Formula	Symmetry	Method	Estimated absorption edge offset above Eg [eV]
GdMnRbS3	Cmcm, no. 63	ML-r2SCAN+rVV10 shifted to the HSE06 gap	0.147